amorphous Hf91Co9 oxide was studied in ML-r²SCAN+rVV10 (remark: a learned potential made the glass), where its density (d) equals 9.32 g/cm³.
amorphous Zr55Nb39In6 oxide was studied in ML-r²SCAN+rVV10 (remark: a learned potential made the glass), where its density (d) equals 5.21 g/cm³.
amorphous Si27As13Te60 was studied in ML-r²SCAN+rVV10 (remark: a learned potential made the glass), where its density (d) equals 4.54 g/cm³.
Within ML-r²SCAN+rVV10, amorphous Si45Ca35Zr20 oxide (remark: a learned potential made the glass) is found to have a density (d) of 3.27 g/cm³.
amorphous 64.6HfO2–22.6SiO2–10.3ZrO2–2.6Al2O3 (mol%) was studied in ML-r²SCAN+rVV10 (remark: a learned potential made the glass), where its density (d) equals 7.20 g/cm³.
amorphous Si64Ge25B11 oxide was studied in ML-r²SCAN+rVV10 (remark: a learned potential made the glass), where its density (d) equals 2.56 g/cm³.
Within ML-r²SCAN+rVV10, amorphous 87BaO–13SiO2 (mol%) (remark: a learned potential made the glass) is found to have a density (d) of 5.35 g/cm³.
amorphous 55SiO2–25B2O3–20ZrO2 (mol%) was studied in ML-r²SCAN+rVV10 (remark: a learned potential made the glass), where its density (d) equals 2.58 g/cm³.
amorphous 74.2TiO2–13.5SiO2–6.7Nb2O5–5.6La2O3 (mol%) was studied in ML-r²SCAN+rVV10 (remark: a learned potential made the glass), where its density (d) equals 4.14 g/cm³.
Within ML-r²SCAN+rVV10, amorphous Si0.62Bi0.35Ba0.03O1.613N0.121 (remark: a learned potential made the glass) is found to have a density (d) of 4.86 g/cm³.
amorphous Hf74Si16Ta6La4 oxide was studied in ML-r²SCAN+rVV10 (remark: a learned potential made the glass), where its density (d) equals 8.09 g/cm³.
amorphous Zr84Ti10W6 oxide was studied in ML-r²SCAN+rVV10 (remark: a learned potential made the glass), where its density (d) equals 5.51 g/cm³.
amorphous Hf62Si19Y16Ta3 oxide was studied in ML-r²SCAN+rVV10 (remark: a learned potential made the glass), where its density (d) equals 7.45 g/cm³.
amorphous 65SiO2–23ZrO2–12ZnO (mol%) was studied in ML-r²SCAN+rVV10 (remark: a learned potential made the glass), where its density (d) equals 3.16 g/cm³.
amorphous Ag30Nb14Te56 was studied in ML-r²SCAN+rVV10 (remark: a learned potential made the glass), where its density (d) equals 6.81 g/cm³.
Within ML-r²SCAN+rVV10, amorphous 67.5SiO2–23.2Na2O–9.3B2O3 (mol%) (remark: a learned potential made the glass) is found to have a density (d) of 2.29 g/cm³.
Within ML-r²SCAN+rVV10, amorphous 34.6B2O3–46.2CaO–19.2Al2O3 (mol%) (remark: a learned potential made the glass) is found to have a density (d) of 2.63 g/cm³.
amorphous Ni57Co35P8 was studied in ML-r2SCAN (remark: a learned potential made the glass), where its density (d) equals 8.65 g/cm³.
Within ML-r²SCAN+rVV10, amorphous 87HfO2–13Lu2O3 (mol%) (remark: a learned potential made the glass) is found to have a density (d) of 9.45 g/cm³.
amorphous Ge38Se62 was studied in ML-r²SCAN+rVV10 (remark: a learned potential made the glass), where its density (d) equals 4.36 g/cm³.
Within ML-r²SCAN+rVV10, amorphous In42Ag9S28Te21 (remark: a learned potential made the glass) is found to have a density (d) of 5.71 g/cm³.
amorphous Ti74Si23Mo3 oxide was studied in ML-r²SCAN+rVV10 (remark: a learned potential made the glass), where its density (d) equals 3.49 g/cm³.
Within ML-r²SCAN+rVV10, amorphous 38.3TiO2–29.5ZrO2–23HfO2–9.3La2O3 (mol%) (remark: a learned potential made the glass) is found to have a density (d) of 6.01 g/cm³.
Within ML-r2SCAN, amorphous Ni61Zr39 (remark: a learned potential made the glass) is found to have a density (d) of 7.90 g/cm³.